ML-DFT-HSE06 predicts that Cs4K6Rh5F25 (P1) has a predicted VBM–CBM gap of 3.5 eV.
ML-HSE06+SOC predicts that Zn0.375Cd0.625Se/InP on AlAs0.4375P0.5625(001) (remark: this method failed a lab check) has a valence band offset ΔEv (positive if lower in InP) of -0.4 eV.
ML-DD-RSH-CAM gives a Zr-on-Tm substitution (ZrTm) in rhombohedral CsTmO2 (R-3m, rhombohedral) (remark: further charges may be stable; 4f levels left out) a (0/1+) charge transition level above the VBM of 5.5 eV.
ML-r²SCAN+rVV10 predicts that BiGaO3 (Pm) has a hole eff. mass of 1.3 m_0.